Estimates, from a fitted model

Table. ML-estimated high-frequency dielectric constant.
Sm2CuS4: 7.7
Cd2Hg2ZnTe5: 9.3
CoGe3P3: 19.7
Sr2NdSbS6: 6.6
LuTiVZn2O8: 4.12
Os$_4$CeN$_{12}$: 14.5
SrGaSmO4: 3.97
CdSb$_2$: 16.7
Y0.64Lu0.13Ga0.207In0.023N: 6.7
Eu3Si2O7: 3.33
Rh$_2$MnS$_5$: 12.6
AgGaMn$_3$O$_8$: 5.7
Ca$_{0.3}$Mg$_{0.7}$O: 3.17
Ga$_{0.49}$In$_{0.51}$N: 5.8
CdNi2F6: 2.28
RbLa(SO4)2 (P2/c): 2.73
HF$_5$: 2.31
Fe$_{12}$Mg$_2$Ca$_2$O$_{22}$: 5.3
Cs4ZnS3O12 (P-1): 2.45
Sn$_2$SiSe$_4$: 9.6
SrAs$_2$Se$_6$: 7.3
Ge$_3$Bi$_4$Se$_{12}$: 14.5
LaBa$_3$B$_9$O$_{18}$: 2.85
Fe$_2$BaB$_2$O$_7$: 3.75